formula, space group, case, method, remark, result
Mo(110) on MgWO4(010) (wolframite structure), -, -, ML-r²SCAN+rVV10 with HSE06 band edges, -, Φ_Bn 0.50 eV
Sn4SiP4, P-43n, "neutral P monovacancy, P-rich", ML-r²SCAN+rVV10, -, energy of formation 1.92 eV
FeGa4O7, P21/m, "neutral Fe monovacancy, Fe-rich", ML-r²SCAN+U, -, energy of formation 1.91 eV
La(111) deposited on B-terminated CuAl2-type Mo2B(001), -, -, ML-r²SCAN+rVV10, this method failed a lab check, ideal work of separation 3.14 J/m²
C2H10ClN2O2P, P21, -, ML-r²SCAN+rVV10, -, E_form -0.65 eV atom⁻¹
K2HfBr6, P42/mnm, -, ML-HSE06 hybrid DFT, -, predicted energy gap 4.48 eV
In2Sb2S(11-23) surface, R-3m, -, ML-r²SCAN+rVV10, -, workfunction 4.65 eV
Ti3AuSb5, P4/mmm, -, ML-r²SCAN+rVV10, -, shear modulus G 40.9 GPa